Properties predicted by machine learning (not first-principles results).

formula & space group & theory & work function [eV] \\
\hline
(100) Mg3Ag4Zn surface & I4/mmm & ML-DFT (r2SCAN) & 4.17 \\